A fitted model's guesses for real and hypothetical materials

When Rb₂AgAs (rubidium silver arsenide) (Cmcm, No. 63) is calculated with ML-DFT (r2SCAN) (remark: without LO-TO splitting), the highest zone-center phonon is 214 cm⁻¹.

When the (100) face of As₂Se₂S (C2/m, No. 12) is calculated with ML-r2SCAN+rVV10, the ionization energy is 5.36 eV.

When the (120) face of Ti-Nb-Ru compound TiNbRu₂ (Cmmm, No. 65) is calculated with ML-DFT (r2SCAN), the surface energy is 2.48 J/m².

When the (11-20) surface of Y3UGe3 (R3c) is calculated with ML-DFT (r2SCAN), the work function is 3.38 eV.

We ran ML-DFT (r2SCAN) on Rb2K2ZrPo4 (P-4) and found that its hole mass is 1.94 m_e.

When the CaHfO₃/LaGaO₃ heterojunction, coherently strained to (001)-oriented LaGaO₃ is calculated with an ML model of a dielectric-dependent hybrid + SOC (remark: this method failed a lab check), the electron barrier from the first layer into the second is -0.66 eV.

We ran ML-r2SCAN+rVV10 on RbCdP₆S₂₂ (I4̄, No. 82) (remark: without LO-TO splitting) and found that its highest zone-center phonon is 645 cm⁻¹.

We ran ML-r2SCAN with HSE06 band edges on V on Be's site in BeO (P63mc) (remark: further charges may be stable) and found that its transition level above valence band (0/-1) is 7.76 eV.